Estimates from a network trained on simulations for possibly hypothetical materials.

Crystal; Functional; Remark; Result
Bi(0001) on B-ended MoB2(0001) (rhombohedral MoB2 structure); ML-r2SCAN+rVV10; this method failed a lab check; work of separation 0.9 J/m²
monolayer Bi2Se3 on Mo(111); ML-r2SCAN+rVV10 with HSE06 band edges; this method failed a lab check; electron barrier -0.6 eV